Note: every value here is a machine-learned estimate of the named method's result; none was calculated or measured. Some random noise has been added.

The pair binding energy (neutral charge states, negative if unbound) for an interstitial S atom and a single Ni atom replacing Ge in adjacent positions in the rutile GeO2 lattice, according to ML-estimated HSE06, is 2.5 eV.
Applied to an interstitial Au atom next to Zr at an interstitial site in bixbyite Y2O3 (remark: all defects neutral), ML-estimated HSE06 gives the pairwise binding energy as about 3.4 eV.
According to ML-estimated HSE06, the binding energy (separated minus paired, all defects neutral) for interstitial Cr in the first coordination shell of a single N atom replacing S in MoS2 (P63/mmc) equals about 2.3 eV.
The ML-estimated HSE06 binding energy (neutral pair relative to its separate neutral parts, positive if bound) for Ta on the La sublattice with an interstitial Zn atom as its nearest neighbour in LaAlO3 (R-3c) is 3.9 eV.
Here the binding energy (neutral pair relative to its separate neutral parts, positive if bound) for interstitial Pd immediately neighbouring P substituting for O in wurtzite ZnO is given by ML-estimated HSE06 as about 2.1 eV.
Our ML-estimated HSE06 estimate of the defect-pair binding energy for Fe at an interstitial site paired with In substituting for Sn at nearest-neighbour distance in litharge-type SnO (remark: all defects neutral) is about 1.12 eV.
The binding energy (cost of moving the two defects far apart, all species neutral) obtained with ML-estimated HSE06 for the Ni_Mo substitutional defect and interstitial Hf side by side in bulk 2H-MoS2 is about 4.0 eV.
The ML-estimated HSE06 prediction for the defect-defect binding energy of the Cl_As substitutional defect paired with Ag on the Ga sublattice at nearest-neighbour distance in zinc-blende GaAs (remark: all defects neutral) is 2.30 eV.
For the 1NN complex of a single Mg atom replacing La with C occupying one La site in La2O3 (P-3m1), the ML-estimated HSE06 neutral binding energy (referenced to the two isolated neutral defects, positive if pairing is favoured) is 2.32 eV.
The entry for the 1NN complex of a single Re atom replacing Al with interstitial Ni in θ-Al2O3 records the ML-estimated HSE06 binding energy (cost of moving the two defects far apart, all species neutral) as 1.9 eV.
The ML-estimated HSE06 number for the defect-pair binding energy (all species neutral, positive for attraction) of Si on the O sublattice directly beside F on the O sublattice in rhombohedral LaAlO3 is about 3.09 eV.
